crystal	space group	case	functional	formation enthalpy [eV]
cubic Ba<sub>4</sub>PtS<sub>3</sub>	Pm-3m, no. 221	neutral sulfur vacancy (V<sub>S</sub>), S-rich conditions	ML-r2SCAN meta-GGA	4.95